Compound; Symmetry; System; Functional; Remark; Result
hexagonal WS2(0001)/tetragonal HfO2(100); -; -; ML-r²SCAN+rVV10 with HSE06 band edges; -; valence band lineup (WS2 measured from HfO2) 1.54 eV
rock-salt MgO(100) on a wurtz-kesterite Ag2ZnSiS4(010) substrate; -; -; ML-r²SCAN+rVV10; this method failed a lab check; work per unit area to separate the interface into two free surfaces 0.39 J m-2
NiRe3Co2Dy6O18; P2_1/c, #14; -; ML-r²SCAN+U+rVV10; -; formation energy from the elements -2.77 eV atom⁻¹
americium zirconium oxide Am2Zr7O16; R-3, #148; -; ML-r2SCAN meta-GGA; -; formation energy from the elements -3.66 eV atom⁻¹
strontium manganese fluoride SrMn2F6; C2/m, #12; -; ML-r²SCAN+U+rVV10; -; formation energy from the elements -3.32 eV atom⁻¹
Th-Sn compound ThSn; Fm-3m, #225; -; ML-DFT (PBEsol); -; predicted energy gap 0.00 eV
Y-Nb-Sn-Bi compound YNb2SnBi; P4_2/mcm, #132; -; ML-r2SCAN meta-GGA; -; formation energy from the elements -0.33 eV atom⁻¹
calcium chromium oxide CaCrO4; P2_1/c, #14; Cr antisite on the Ca site (Cr_Ca); ML-DD-RSH-CAM; further charges may be stable; (0/+) charge transition level above the VBM 3.68 eV